| compound | symmetry | method | result |
|---|---|---|---|
| Cs6I5Br | C2/m | ML-r2SCAN shifted to the HSE06 gap+SOC | absorption coefficient at 589 nm from direct transitions 0.0 per μm |
| Sb2F7 | P21/m | ML-r2SCAN+rVV10 | estimated minimum direct band gap 4.64 eV |
| Ba$_3$Pd$_2$Al$_9$ | Immm | ML-r2SCAN meta-GGA | density of states at the Fermi level 0.377 per eV per atom |
| Ba$_2$Sr$_4$Al$_3$P$_3$O$_{18}$ | I4/mmm | ML-r2SCAN meta-GGA | ρ$_{calc}$ 5.02 g/cc |